Compound, Symmetry, System, Functional, Remark, Result
MnGa2S4 (manganese thiogallate), "I-4, tetragonal", -, ML-r2SCAN and PBEsol+U, -, maximum g33 over all directions 30 mV m/N
Ba1 N8 O1 Si6, "Imm2, orthorhombic", "silicon-site phosphorus, at the defect's most favorable μ limit", ML-r2SCAN with HSE06 band edges, further charges may be stable, energy of formation for net charge 0 with the electron chemical potential at the VBM 2.67 eV
MoOsMg, Cmcm, -, ML-r2SCAN, -, largest atomic magnetic moment 0.349 μ_B
Mg2CrH6, C2/c, -, ML-r2SCAN + SOC, -, r2SCAN band gap with spin-orbit coupling 0.67 eV